# Values estimated by a neural network for known or invented materials (not first-principles results)

When the neutral Li vacancy (V_Li) in Li2PaF6 (P-31m) (lithium-rich environment) is calculated with ML-DFT (r2SCAN), the defect formation energy is 2.43 eV.

When a neutral Se vacancy in K2Bi4Se7 (P21/m) (Se-rich) is calculated with ML-DFT (r2SCAN), the defect formation energy is 1.77 eV.

When a neutral N vacancy in TlPN2 (I-42d) (N-rich) is calculated with ML-DFT (r2SCAN), the defect formation energy is 1.97 eV.

We ran ML-DFT (r2SCAN) on the neutral Ni vacancy (V_Ni) in Ni3PdP4 (P21/m) (nickel-rich environment) and found that its defect formation energy is 1.66 eV.

When the neutral N vacancy (V_N) in UNbN2 (R-3m) (nitrogen-rich environment) is calculated with ML-DFT-PBEsol, the defect formation energy is 3.56 eV.

We ran ML-DFT (r2SCAN) on a neutral Ni vacancy in BaLa2NiO5 (I4/mcm) (Ni-rich) and found that its defect formation energy is 2.70 eV.

We ran ML-DFT (r2SCAN) on the neutral S vacancy (V_S) in CsY2CuS4 (P1) (sulfur-rich environment) and found that its defect formation energy is 4.21 eV.

When the neutral O vacancy (V_O) in Gd2AsWO8 (P4/n) (oxygen-rich environment) is calculated with ML-r2SCAN+U+rVV10, the defect formation energy is 2.89 eV.

When the neutral O vacancy (V_O) in Lu3RhO6 (R-3) (oxygen-rich environment) is calculated with ML-DFT (r2SCAN), the defect formation energy is 4.47 eV.

When the neutral Ca vacancy (V_Ca) in Ca2Al2O2Te3 (C2/m) (calcium-rich environment) is calculated with ML-r2SCAN+rVV10, the defect formation energy is 6.02 eV.

We ran ML-r2SCAN+rVV10 on the neutral Be vacancy (V_Be) in Zr15Ag2Be2Sb (R-3c) (beryllium-rich environment) and found that its defect formation energy is 2.01 eV.

We ran ML-DFT (r2SCAN) on the neutral O vacancy (V_O) in C10H12N2O6S2 (P21/c) (oxygen-rich environment) and found that its defect formation energy is 1.95 eV.